Estimates from a network trained on simulations for known or invented materials (not calculations).

ML-r²SCAN run on WTa₄C₅ (space group P3̄m1) finished: estimated band-gap energy = 0.00 eV
ML-r²SCAN run on CuInF6 (space group R-3) finished: estimated band-gap energy = 2.10 eV
ML-r2SCAN+rVV10 run on NaCsSr4 (space group Cmcm), (061) surface finished: electron work function = 2.43 eV
ML-r²SCAN run on Pt₆IrNi₅ (space group I4/mmm) finished: bare plasma frequency ωpl = 5.33 eV
ML-r2SCAN+rVV10 with HSE06 band edges run on Pt₂Si₃(0001) (P6₃/mmc) on top of Sb₂Te₂Se(0001) (R3̄m) (remark: this method failed a lab check) finished: n-type Schottky barrier height = -0.30 eV
ML-r²SCAN run on RuAsS (space group Pca2₁) (remark: without LO-TO splitting) finished: top zone-centre optical mode = 399 cm-1
ML-r2SCAN+rVV10 run on amorphous Li84Al16 oxynitride with 21% N (remark: a learned potential made the glass) finished: E = 87 GPa
ML-r2SCAN+rVV10 run on Sn₂ScCuS₅ (space group Cmc2₁), at T = 300 K finished: monoisotopic lattice thermal conductivity = 1.51 W/mK
ML-r²SCAN run on Mg8Sc4As3PO24 (space group P2221) finished: electron effective mass = 0.71 mₑ
ML-r²SCAN run on UAsP (space group P4/nmm), (104) slab finished: surface formation energy = 1.09 J/m^2
ML-r²SCAN run on YTa7O19 (space group P-6c2), neutral O vacancy, O-rich finished: energy of formation = 4.85 eV
ML-r²SCAN run on Zr9Ti2Sn5O32 (space group P2) finished: electronic dielectric constant = 4.78
ML-r²SCAN run on GaRhSr₄ (space group C2) finished: bulk elastic modulus = 20.3 GPa
ML-r²SCAN run on a-P₀.₄₇Sr₀.₂₁Si₀.₁₉B₀.₁₃O₁.₉₆ (remark: a learned potential made the glass) finished: static dielectric constant = 5.89
ML-r2SCAN+rVV10 with HSE06 band edges run on I4/mmm ZrH2(101) on P-3m1 SnSe2(0001) (remark: this method failed a lab check) finished: n-type Schottky barrier height = 0.23 eV
ML-r2SCAN+rVV10 run on SiO₂(001) (I4̄2d) on Ca₃GeO(110) (Imma) (remark: this method failed a lab check) finished: work per unit area to separate the interface into two free surfaces = 2.66 J/m^2
ML-r²SCAN run on Rh₄CoV₄ (space group I4/mmm), (112) slab finished: electron work function = 4.22 eV
ML-r2SCAN+rVV10 run on a-S₃₈Se₃Te₅₉ (remark: a learned potential made the glass) finished: dens. = 4.67 g/cm³
ML-r²SCAN run on SnCa (space group Cmcm), neutral Sn vacancy defect, Sn-rich chemical potentials finished: energy of formation = 1.71 eV
ML-RPBE run on DyGaSb2 (space group C2221), (101) surface finished: E_ads of OH (RPBE) = -1.06 eV
ML-r²SCAN run on crystalline VTl on amorphous HfSiO4 with 2 O/nm² between them (remark: a learned potential made the glass) finished: work of separation with slabs frozen at the interface geometry = 0.97 J/m^2
ML-r2SCAN+rVV10 run on amorphous P15Ga6Ge6S73 (remark: a learned potential made the glass) finished: dens. = 2.34 g/cm³
ML-r2SCAN+rVV10 with HSE06 band edges run on F-43m AlAs(110) on Pnna GeAsSe(001) finished: barrier height for holes going from AlAs to GeAsSe = 0.46 eV
ML-r2SCAN+rVV10 run on a-Ga₀.₅₅Al₀.₃₇Zn₀.₀₈O₁.₄₆ (remark: a learned potential made the glass) finished: dens. = 4.49 g/cm³
ML-r2SCAN+rVV10 run on a-Cu₃₂H₁₇Zr₅₁ (mass density 2.418 g cm⁻³) (remark: a learned potential made the glass) finished: E = 99 GPa
ML-r2SCAN+rVV10 run on bilayer TiCl(OH) (remark: this method failed a lab check) finished: energy per unit area required to separate the layers = 0.301 J/m^2
ML-r2SCAN with HSE06 band edges run on Al₃AgAs₂Se₂ (space group Fmm2), Al vacancy defect, defect formation energy minimized over growth conditions (remark: further charges may be stable) finished: defect formation energy with EF halfway between the VBM and CBM = 2.53 eV
ML-r2SCAN+U run on Ni₃Co₄Mn₈O₂₄ (space group Cm) finished: shear elastic modulus = 82 GPa
ML-r2SCAN+rVV10 with HSE06 band edges run on P63/mmc Ru(0001) on Fd-3m La2Zr2O7(110) (remark: this method failed a lab check) finished: n-type Schottky barrier height = 2.21 eV
ML-r²SCAN run on CdSb₂Br₂ (space group R3̄m), (011̄8) slab finished: ionization potential = 5.27 eV
an ML model of a dielectric-dependent hybrid+SOC run on PbTi₀.₇₅Zr₀.₂₅O₃/PbTiO₃ heterojunction grown on KSbO₃(001) (remark: this method failed a lab check) finished: barrier height for electrons going from PbZr₀.₂₅Ti₀.₇₅O₃ to PbTiO₃ = 0.05 eV
ML-r²SCAN run on LaSc5As6 (space group C2/m) finished: E_f = -1.60 eV per atom